Surrogate-model predictions

* wurtzite ZnO, F_O-Fe_Zn pair: estimated HSE06 defect-pair binding energy for F_O(+1) + Fe_Zn(+1) → F_O–Fe_Zn(+2) -0.69 eV
* orthorhombic Si2N2O, Ag on the Si sublattice next to Ge occupying one Si site: ML-estimated HSE06 neutral binding energy 0.23 eV